Neural-network predictions for real and hypothetical materials (not simulated directly):

Pd6In2B [P4/mmm], (110) facet / ML-r2SCAN meta-GGA / surface formation energy 1.36 J m⁻²
CrSi17N24 [Pm], (010) facet / ML-r2SCAN meta-GGA / surface formation energy 2.44 J m⁻²
LaHfSbO6 [P-31c], (0001) surface / ML-r2SCAN meta-GGA / surface formation energy 1.11 J m⁻²
LiHgBr3 [C2/m], (201) facet / ML-r²SCAN+D4 / surface formation energy 0.15 J m⁻²
In3Sb2Se [P-3m1], (0001) surface / ML-r2SCAN meta-GGA / surface formation energy 0.30 J m⁻²
Sc3NbFeP4Ru3 [F222], (011) facet / ML-r2SCAN meta-GGA / surface formation energy 1.80 J m⁻²
CaRu2Zn2B [P4/mmm], (001) facet / ML-r2SCAN meta-GGA / surface formation energy 1.23 J m⁻²
GeZr2O6 [P-1], (10-1) facet / ML-r2SCAN meta-GGA / surface formation energy 0.89 J m⁻²
Na6BrCl5 [C2/m], (100) facet / ML-r2SCAN meta-GGA / surface formation energy 0.23 J m⁻²
CoSi2ZrN4 [P2_1/m], (210) facet / ML-r2SCAN meta-GGA / surface formation energy 1.71 J m⁻²
BaTi4N4 [P-42m], (001) facet / ML-r2SCAN meta-GGA / surface formation energy 0.37 J m⁻²
ScY(BO3)2 [Pmn2_1], (120) facet / ML-r2SCAN meta-GGA / surface formation energy 1.03 J m⁻²
Cd2O3S [P2/m], (001) surface / ML-r²SCAN+rVV10 / surface formation energy 0.56 J m⁻²
Hf3SnO8 [P-43m], (211) facet / ML-r2SCAN meta-GGA / surface formation energy 1.53 J m⁻²
ordered Zr0.25Hf0.75N [P-6m2], (21-30) facet / ML-r2SCAN meta-GGA / surface formation energy 2.31 J m⁻²
ThCuAu8 [Cmcm], (061) facet / ML-r2SCAN meta-GGA / surface formation energy 0.98 J m⁻²